AlMoSbO6 (P42nm) was studied in ML-r²SCAN and HSE06, where its static dielectric constant equals 14.9. Ba2GaNbO6 (P63/mmc) was studied in ML-r²SCAN+U and PBEsol+U, where its static dielectric constant equals 31.8. Sn$_{2}$Cd$_{2}$GeTe$_{3}$SeS (P3m1, no. 156) was studied in ML-r²SCANh, where its static dielectric constant equals 52.5. ZrRa$_{6}$O$_{8}$ (Fm$\bar{3}$m, no. 225) was studied in ML-DFT-r2SCAN, where its static dielectric constant equals 28.8. Zn4HgTe5 (I-4) was studied in ML-r²SCAN+rVV10 and PBEsol+U, where its static dielectric constant equals 12.7. ordered Si$_{0.125}$Ge$_{0.875}$O$_{2}$ (P2/m, no. 10) was studied in ML-DFT-r2SCAN, where its static dielectric constant equals 13.3. ordered BeSn$_{0.5}$Ge$_{0.5}$As$_{2}$ (I$\bar{4}$, no. 82) was studied in ML-DFT-r2SCAN, where its static dielectric constant equals 12.8. Within ML-r²SCAN, with HSE06's ε∞, Li2MnSnO4 (Pc) is found to have a static dielectric constant of 7.0.